Machine-learning estimates for possibly hypothetical materials (not first-principles results)

Formula & Symmetry & Theory & Estimated direct-gap volume deformation potential a$_{V}$ [eV] \\
\hline
trigonal Fr$_{18}$H$_{20}$Cl$_{6}$B$_{2}$Si$_{2}$ & P-3m1 & ML-r2SCAN+rVV10 & 0.0 \\